Machine-learning estimates, not calculations

cubic BAs (space group F-43m), chlorine-silver pair (Cl_As–Ag_B) by ML-HSE06 (remark: shallow levels aren't counted) → trap level E_t − E_v (+1/0) 0.39 eV
α-quartz SiO2 (space group P3221), Ba on Si's site next to Mg on Si's site by surrogate HSE06 (remark: shallow levels aren't counted) → trap level E_t − E_v (0/−1) 3.06 eV
InGaZnO4 (space group P2/m), vacancy-zirconium pair (V_Ga–Zr_Zn), ordered arrangement of the alloy atoms by surrogate HSE06 (remark: shallow levels aren't counted) → trap level E_t − E_v (+2/0) 0.95 eV
hexagonal La2O3 (space group P-3m1), oxygen-vacancy-assisted migration of oxygen-site silicon, net charge 0 by ML-estimated r²SCAN → migration barrier 2.19 eV
polar orthorhombic HfO2 (space group Pca2_1), silver interstitial migration, singly negative by estimated r²SCAN → migration barrier 1.26 eV
4H-SiC (space group P6_3mc), silicon-vacancy-assisted migration of silicon-site zirconium, singly negative by surrogate r²SCAN → migration barrier 3.71 eV
tetragonal ZrO2 (space group P4_2/nmc), silver interstitial migration, doubly positive by ML-predicted HSE06 → migration barrier 1.87 eV
beta-Si3N4 (space group P63/m), Ge on Si's site next to La on Si's site by ML-predicted HSE06 → E_bind for Ge_Si (q = 0) + La_Si (q = 0) ⇌ (Ge_Si–La_Si) (q = 0) (> 0 is attractive) 0.12 eV
zinc-blende GaSb (space group F-43m), gallium-vacancy-assisted migration of gallium-site silicon, net charge 0 by ML-r²SCAN → migration barrier 1.66 eV
diamond cubic Si (space group Fd-3m), interstitial Li next to interstitial Ni by estimated HSE06 → E_bind for neutral pair from neutral constituents (> 0 is attractive) 0.08 eV
zinc-blende GaAs, pair made of an interstitial vanadium atom and an arsenic antisite on the gallium site by ML-estimated HSE06 (remark: shallow levels aren't counted) → trap level E_t − E_v (+2/+1) 0.23 eV
fluorite-type CoSi2 (space group Fm-3m), silicon-vacancy-assisted migration of silicon-site gallium by ML-r²SCAN → migration barrier 2.05 eV
zinc-blende ZnTe (space group F-43m), gallium interstitial migration, singly positive by estimated r²SCAN → migration barrier 1 eV
rhombohedral perovskite LaAlO3, zinc-copper pair (Zn_Al–Cu_La) by ML-estimated HSE06 → E_bind for Cu_La (q = 0) + Zn_Al (q = +1) ⇌ (Cu_La–Zn_Al) (q = +1) (> 0 is attractive) 0.76 eV
rutile SnO2 (space group P42/mnm), W on Sn's site next to Zn on Sn's site by ML-estimated HSE06 (remark: shallow levels aren't counted) → trap level E_t − E_v (+2/+1) 0.07 eV
BN (space group F-43m), nickel-chlorine pair (Ni_B–Cl_N) by ML-predicted HSE06 (remark: shallow levels aren't counted) → trap depth E_c − E_t (0/−1) 0.68 eV